# Output of a DFT surrogate for materials that may not exist (not calculations)

| crystal | symmetry | theory | result |
|---|---|---|---|
| Mg7SnSe8 | R3m, no. 160 | ML-r²SCAN+rVV10 | mean linear thermal expansion at 300 K 6.5 ppm/K |
| Ni3SrSb2 | C2/m, no. 12 | ML-r²SCAN, quasi-harmonic to first order | mean linear thermal expansion at 300 K by r2SCAN 14.8 10⁻⁶/K |
| Sc2PS | R-3m, no. 166 | ML-r²SCAN, quasi-harmonic to first order | mean linear thermal expansion at 300 K by r2SCAN 10.6 10⁻⁶/K |
| As4S3 | R-3m, no. 166 | ML-r²SCAN+rVV10 | mean linear thermal expansion at 300 K 17.3 ppm/K |
| BaAg9Zn2 | Cmc21 | ML-r²SCAN, quasi-harmonic to first order | mean linear thermal expansion at 300 K by r2SCAN 20.2 10⁻⁶/K |
| ordered Ga0.25Al1.75O3 | R-3, no. 148 | ML-r2SCAN | mean linear thermal expansion at 300 K 5.7 ppm/K |
| PbPd2Ce2 | P4/mbm, no. 127 | ML-r2SCAN | mean linear thermal expansion at 300 K 13.4 ppm/K |
| Rh21Pt3Ag7Y4 | P4/mbm, no. 127 | ML-r2SCAN | mean linear thermal expansion at 300 K 10.6 ppm/K |